| Crystal | Symmetry | Method | Result |
|---|---|---|---|
| GaBiGe2Te6 | R3 | ML-r2SCAN | electronic permittivity by r2SCAN 14 |
| TiCrScCaO6 | C2/c | ML-HSE06, on the structure from r²SCAN+U | electronic permittivity 4.5 |
| Y4Sc2Fe3S12 | P-1 | ML-r²SCAN and HSE06 | electronic permittivity 6.9 |
| Al2GaSc3CaO10 | C2/c | ML-HSE06, on the structure from r²SCAN | electronic permittivity in HSE06 3.5 |
| CoCuRbO2 | C2 | ML-HSE06 | electronic permittivity 3.7 |
| CdAg2GeTe2Se2 | C2 | ML-r2SCAN | electronic permittivity by r2SCAN 11 |
| RbZnH2Se2O6Cl | P2/c | ML-r2SCAN | electronic permittivity 2.8 |
| Hf2K2O5 | Pnna | ML-r2SCAN | electronic permittivity by r2SCAN 3.4 |